Machine-learning estimates, not calculations

| compound | functional | remark | result |
|---|---|---|---|
| MoGe₂(001) (Pnma) covered by Sm(0001) (P6₃/mmc) | ML-r2SCAN+rVV10 | - | work of separation per unit area 3.49 J/m2 |
| Pm-3m CoAl(110) on Pnma SnSe(100) | ML-r2SCAN+rVV10 | this method failed a lab check: work of separation | work of separation per unit area 1.17 J/m2 |
| Fe(110) (Im3̄m) covered by Ti₅Se₄(100) (I4/m) | ML-r2SCAN+rVV10 | - | work of separation per unit area 2.3 J/m2 |
| CuAlO₂(112̄0) (R3̄m) covered by Tc(0001) (P6₃/mmc) | ML-r2SCAN+rVV10 | this method failed a lab check: work of separation | work of separation per unit area 1.77 J/m2 |
| Ir(001)–cubic perovskite-type SrVO₃(110) interface | ML-r2SCAN+rVV10 | this method has passed no lab check, and failed one on pairs that react | interface separation energy 1.79 J/m2 |
| CdS(112̄0) (P6₃mc) covered by AgCd₂GaS₄(100) (Pmn2₁) | ML-r2SCAN+rVV10 | - | work of separation per unit area 1.11 J/m2 |
| Ca(110) (Fm3̄m) covered by TiTc(110) (Pm3̄m) | ML-r2SCAN+rVV10 | - | work of separation per unit area 1.96 J/m2 |
| SrZrO₃(110) (Pm3̄m) covered by Na₂Te(110) (Fm3̄m) | ML-r2SCAN+rVV10 | - | work of separation per unit area 0.92 J/m2 |
| Ir(111)–TiSi₂(010) (C54 type) interface | ML-r2SCAN+rVV10 | this method has passed no lab check, and failed one on pairs that react | interface separation energy 4.53 J/m2 |
| TiIr₃(111) (Pm3̄m) covered by YB₂(112̄0) (P6/mmm) | ML-r2SCAN+rVV10 | - | work of separation per unit area 3.63 J/m2 |
| AuSn(101̄1) (P6₃/mmc) covered by NdCd(110) (Pm3̄m) | ML-r2SCAN+rVV10 | - | work of separation per unit area 2.12 J/m2 |
| NbN(101̄0) (P6̄m2) covered by ZrB₂(101̄1) (P6/mmm) | ML-r2SCAN+rVV10 | - | work of separation per unit area 3.15 J/m2 |
| MnTiO₃(011̄2) (R3̄) covered by Ni₂Si(001) (Pnma) | ML-r2SCAN+rVV10 | this method failed a lab check: work of separation | work of separation per unit area 1.75 J/m2 |
| Zr₃O(101̄1) (R3̄c) covered by Bi(011̄2) (R3̄m) | ML-r2SCAN+rVV10 | - | work of separation per unit area 2.28 J/m2 |
| LaCuO₃(011̄2) (R3̄c) covered by MoO₂(100) (P4₂/mnm) | ML-r2SCAN+rVV10 | - | work of separation per unit area 1.24 J/m2 |
| R-3c Al2O3(01-12) on Pnma YAlO3(100) | ML-r2SCAN+rVV10 | - | work of separation per unit area 1.4 J/m2 |